These calculated values have been blurred a little, so none is exact

baddeleyite-type HfO2, (Ti_Hf + Ca_Hf) complex by approximate HSE06 hybrid DFT => E_bind ((Ca_Hf–Ti_Hf)³⁻ from Ca_Hf²⁻ + Ti_Hf⁻, positive = bound) -0.32 eV